Estimates for ideal, clean interfaces

Q: What does ML-r2SCAN+rVV10 give for Fm-3m Al(100) covered by Im-3m V(100)?
A: The W_sep is 3.8 J/m².

Q: What does ML-r2SCAN+rVV10 give for Pnma BiCuS2(001) covered by Fm-3m ScS(100) (remark: this method failed a lab check: work of separation)?
A: The W_sep is 1.1 J/m².

Q: What does ML-r2SCAN+rVV10 give for Pnma Ir2Si(001) on R-3m Sr3P2O8(01-15) (remark: this method failed a lab check: work of separation)?
A: The W_sep is 0.9 J/m².

Q: What does ML-r2SCAN+rVV10 give for P4/nmm CaHBr(001) covered by F-43m InSb(110)?
A: The W_sep is 0.2 J/m².

Task: estimate the ML-r2SCAN+rVV10 result for R3c BiAlO3(11-20) covered by F-43m InAs(110).
Answer: W_sep 0.9 J/m²

Q: What does ML-r2SCAN+rVV10 give for I-42m Cu2CdGeTe4(110) covered by R3m GeTe(11-20)?
A: The W_sep is 0.7 J/m².

Task: estimate the ML-r2SCAN+rVV10 result for TiSi-terminated Ti5Si3(10−11) with an Y(0001) overlayer (remark: this method has passed no lab check, and failed one on pairs that react).
Answer: W_sep 2.9 J/m²

Task: estimate the ML-r2SCAN+rVV10 result for I-4 Ti3Ge(110) covered by P4/mmm MnPt(110).
Answer: W_sep 3.5 J/m²

Q: What does ML-r2SCAN+rVV10 give for P-3m1 CaZn2P2(10-11) covered by Im-3m V(100) (remark: this method failed a lab check: work of separation)?
A: The W_sep is 2.6 J/m².

Task: estimate the ML-r2SCAN+rVV10 result for I41/amd Sn(100) covered by Fm-3m Al(110).
Answer: W_sep 1.2 J/m²

Task: estimate the ML-r2SCAN+rVV10 result for Fm-3m Co2MnSi(111) covered by I4/mmm Pa(101).
Answer: W_sep 4.9 J/m²

Task: estimate the ML-r2SCAN+rVV10 result for Fd-3m ZnCr2O4(100) covered by Fm-3m CaS(100).
Answer: W_sep 1.5 J/m²

Task: estimate the ML-r2SCAN+rVV10 result for P-4m2 Ga2AsP(100) [zincblende (110)] covered by Cmcm YSi(010) (remark: this method failed a lab check: work of separation).
Answer: W_sep 1.6 J/m²

Q: What does ML-r2SCAN+rVV10 give for P63/mmc Sc2O2S(0001) covered by R-3m Bi4Se3(0001) (remark: this method failed a lab check: work of separation)?
A: The W_sep is 0.3 J/m².

Task: estimate the ML-r2SCAN+rVV10 result for Fddd TiSi2(010) on P21 Te2O5(001) (remark: this method failed a lab check: work of separation).
Answer: W_sep 2.1 J/m²

Task: estimate the ML-r2SCAN+rVV10 result for Pm-3m SrTiO3(100) covered by P4/nmm LaCuOSe(102).
Answer: W_sep 1.4 J/m²